LaNi4Si4 (P21/m) by ML-r2SCAN => Θ_D 447 K
Hf6ZnSb2 (No. 189) by ML-r2SCAN => Θ_D 293 K
Ge3TeSe8 (No. 166) by ML-r²SCAN+rVV10 => Θ_D 202 K
Co21In2B6 (No. 225) by ML-r2SCAN => Θ_D 465 K
GdRh2B2N (I4/mmm) by ML-r2SCAN => Θ_D 442 K
C8H6FPO (No. 4) by ML-r²SCAN+rVV10 => Θ_D 273 K
LaHfSb (No. 129) by ML-r²SCAN+rVV10 => Θ_D 237 K
Sc5Ga2Al (No. 140) by ML-r2SCAN => Θ_D 419 K
Rb2CuAuSb2 (No. 187) by ML-r²SCAN+rVV10 => Θ_D 189 K
Sr20Si3GeTe4Se12 (No. 87) by ML-r2SCAN => Θ_D 254 K
Sn9Co7Ag14 (No. 225) by ML-r2SCAN => Θ_D 227 K
CoHfNbO6 (No. 163) by ML-r2SCAN => Θ_D 577 K